# ML estimates for materials that may not exist (not calculations)

At the ML-r²SCAN+rVV10 level, the interface between Sn(100) and ThO2(110) (fluorite type) (remark: this method failed a lab check) shows a work of separation of 0.83 J/m^2.
According to ML-r²SCAN+rVV10, the interface between Pt(001) and Ta-ended Ta2B(001) (CuAl2 type) (remark: this method failed a lab check) has a work of separation of 6.30 J/m^2.
At the ML-r²SCAN+rVV10 level, the interface between Ir(111) and Nb2O5(111) (B-type pentoxide type) (remark: this method failed a lab check) shows a work of separation of 1.20 J/m^2.
According to ML-r²SCAN+rVV10, the interface between Bi(0001) and CaO(110) (rock salt type) (remark: this method failed a lab check) has a work of separation of 0.65 J/m^2.
According to ML-r²SCAN+rVV10, the interface between Na(110) and YB2(10−11) (aluminium diboride type) (remark: this method failed a lab check) has a work of separation of 0.98 J/m^2.
According to ML-r²SCAN+rVV10, the interface between Co(0001) and B2O3(01−11) (trigonal boria type) (remark: this method failed a lab check) has a work of separation of 0.52 J/m^2.
According to ML-r²SCAN+rVV10, the interface between Cu(001) and TiO2(001) (anatase structure) (remark: this method failed a lab check) has a work of separation of 1.20 J/m^2.
At the ML-r²SCAN+rVV10 level, the interface between Na(110) and Nb2O5(111) (B-type pentoxide type) (remark: this method failed a lab check) shows a work of separation of 1.24 J/m^2.
According to ML-r²SCAN+rVV10, the interface between Nb(110) and BaWO4(001) (scheelite type) (remark: this method failed a lab check) has a work of separation of 1.42 J/m^2.
According to ML-r²SCAN+rVV10, TiAl(101) on MoB(112) (α-MoB structure) (remark: this method failed a lab check) has a work of separation of 4.13 J/m^2.
At the ML-r²SCAN+rVV10 level, the interface between Os(0001) and TiN(001) (rock salt type) (remark: this method failed a lab check) shows a work of separation of 2.91 J/m^2.
According to ML-r²SCAN+rVV10, the interface between Sc(0001) and Pt-ended PtCoO2(0001) (delafossite type) (remark: this method failed a lab check) has a work of separation of 6.11 J/m^2.